- CdZn2Se3 (Cc), N on Se's site: an ML model of the study of a defect (r2SCAN+rVV10, against HSE06's band edges, with one trapped carrier's self-interaction removed) (remark: further charges may be stable) defect's formation energy in mid-gap, under the growth that favours it 2.17 eV
- PtMgAl4 (I4_1/amd): ML-r2SCAN shear modulus 45.1 GPa
- β-Al1.25In0.5Ga0.25O3–β-AlIn0.5Ga0.5O3 heterointerface (substrate: β-Ga2O3(001)): an ML model of a dielectric-dependent hybrid + SOC (remark: this method failed a lab check) hole barrier from the first layer into the second -0.16 eV
- YScO3 (P6_3cm), at 300 K: ML-r2SCAN isotopically pure lattice thermal conductivity 11.0 W/(m K)
- CrInO2(OH)2 (Pm): ML-r2SCAN+rVV10 shear modulus 68 GPa
- crystalline V3ScN4/a-SiO2: ML-r2SCAN (remark: a learned potential made the glass) unrelaxed work of separation 0.81 J/m²
- Gd2H2I3Cl (P3m1): ML-r2SCAN+rVV10 energy of formation -1.54 eV per atom
- Ti4VC5 (I4/m), (001) face: ML-r2SCAN work function 4.25 eV
- CaNi3O8 (C2/m), (101) face, from the bulk band edges: ML-r2SCAN+U ionization potential 6.46 eV
- Si0.46Al0.44Ta0.1O1.012N0.545 glass: ML-HSE06 (remark: a learned potential made the glass) predicted gap with tail states 3.90 eV
- C16H12ClNO2S (Cc): ML-r2SCAN+rVV10 mean electron mass 7.3 electron masses
- Lu2TePb2Se (Cmm2): ML-r2SCAN+rVV10 plasma frequency 3.89 eV